rhombohedral MoS₂(0001) grown on orthorhombic La₂TiO₅(100) was studied in ML-r2SCAN+rVV10 (remark: this method failed a lab check), where its work of separation W_sep equals 0.42 J m-2.
Within ML-PBEsol, Ga₄LaNaS₈ (Fddd, No. 70) is found to have a shear elastic modulus of 20.9 GPa.
a NbC(100) contact to single-layer BiOBr was studied in ML-r2SCAN+rVV10, where its energy per unit area to separate the interface into unrelaxed slabs equals 0.45 J m-2.
Within ML-HSE06, Cs2U(PO4)2 (P-3m1) is found to have an electronic part of the relative permittivity (εel) of 2.69.
Rh₄FeZn₂Sb(101) (P4/mmm, No. 123) was studied in ML-RPBE, where its oxygen adsorption energy calculated with the RPBE functional equals 0.32 eV.
Within ML-r2SCAN+D4, Sb₂Po₃ (R3̄m, No. 166) is found to have a bulk elastic modulus of 33.7 GPa.
Co₅Nb₂Gd₆Ge₇ (P2₁/m, No. 11) was studied in ML-r2SCAN, where its bulk elastic modulus equals 101 GPa.
RuP4 (C2/c) was studied in ML-r2SCAN (remark: without LO-TO splitting), where its maximum zone-center phonon frequency (no LO-TO splitting) equals 524 cm⁻¹.
Within ML-r2SCAN+rVV10, amorphous Zr47Y31Ti22 oxide (remark: a learned potential made the glass) is found to have a modulus of elasticity in tension of 129 GPa.
Within ML-r2SCAN, amorphous Ti76Ta18Ir6 oxide (remark: a learned potential made the glass) is found to have a static relative permittivity of 28.1.
Within ML-HSE06, YRbTe₄(310) (P4/nbm, No. 125) (from the bulk band edges) is found to have an ionization potential of 4.11 eV.
Within ML-r2SCAN+rVV10, bilayer SAs (remark: this method failed a lab check) is found to have an ideal work of separation of 0.279 J m-2.
Within ML-r2SCAN+rVV10, a Ni(111) coating on Ta₂O₅(100) (remark: this method failed a lab check) is found to have a work of separation W_sep of 1.23 J m-2.
YH₆P₃O₁₂ (P1, No. 1) was studied in ML-r2SCAN, where its low-frequency dielectric constant equals 5.77.
Fe₇NbCa₂P₂₄ (Im3̄, No. 204) was studied in ML-r2SCAN, where its predicted E_gap equals 0.00 eV.
Within ML-HSE06, Ba on Si's site in SiSe2 (P21/c) (remark: further charges may be stable) is found to have an acceptor level (-/0) above Ev of 1.35 eV.
Al on Ru's site in RuTaO5 (P2/m) was studied in an ML model of the study of a defect (r2SCAN, against HSE06's band edges) (remark: further charges may be stable), where its formation energy of the defect with the Fermi level at mid-gap, under growth conditions that favour it equals 1.20 eV.
BaSrYTi4Ga6 (C2) was studied in ML-r2SCAN, where its bare plasma frequency ωpl equals 1.88 eV.
Within ML-r2SCAN, amorphous Nb55P21B19W5 (remark: a learned potential made the glass) is found to have a gravimetric density of 7.68 g/cm³.
Within ML-r2SCAN+rVV10, the (331) surface of Ba2RuH6 (Fm-3m) is found to have an ionization potential of 3.20 eV.
Ag2In2SeS3 (C2) was studied in ML-r2SCAN, where its r2SCAN electronic dielectric constant equals 7.00.
Sn₂PdEr (P3̄m1, No. 164) was studied in ML-r2SCAN (remark: 4f levels left out), where its predicted E_gap equals 0.00 eV.
Within ML-r2SCAN, CdRb₂SiTe₄(110) (I4̄2m, No. 121) is found to have a surface energy γ of 0.22 J m-2.
Within ML-r2SCAN, amorphous Al oxynitride with 39% N (remark: a learned potential made the glass) is found to have a formation energy of -2.30 eV atom⁻¹.
amorphous (K₂O)₀.₆₉(Ga₂O₃)₀.₂₃(Al₂O₃)₀.₀₈ was studied in ML-r2SCAN+rVV10 (remark: a learned potential made the glass), where its gravimetric density equals 3.41 g/cm³.
Within ML-r2SCAN, the (001) surface of Y3Zr8Al3Au6 (Pmmn) is found to have a surface energy γ of 1.39 J m-2.
Ra₃O₄ (P4/nmm, No. 129) was studied in ML-r2SCAN, where its electronic part of the relative permittivity (εel) equals 3.92.
Within ML-r2SCAN+rVV10 with HSE06 band edges, Fm-3m BaF2(110) on Cmc21 SrBi2Ta2O9(100) is found to have a valence band offset of BaF₂ with respect to SrBi₂Ta₂O₉ of -1.98 eV.
Ga₂InAg₃Se₆ (I4̄, No. 82) was studied in ML-HSE06+D3, where its heat of formation equals -0.51 eV atom⁻¹.
Within ML-r2SCAN+rVV10, a dilute substitutional Fe impurity in arsenic (P6₃/mmc, No. 194) is found to have an enthalpy of solution from the pure element of 1.24 eV.
A H interstitial defect in silicon (Fd3̄m, No. 227) was studied in ML-r2SCAN with HSE06 band edges (remark: further charges may be stable), where its donor level (0/+) above Ev equals 0.76 eV.
Within ML-r2SCAN+rVV10, Im-3m V(100) on Pm-3m MgPd(110) (remark: this method failed a lab check) is found to have a work of separation W_sep of 2.86 J m-2.